formula  space group  system  theory  valence band maximum below the vacuum level [eV]
CsGaHg2O4  I222  (010) surface  ML-r²SCAN  5.39
orthorhombic Li5BO4(0 0 1)  Pmmn  -  ML-r²SCAN  4.53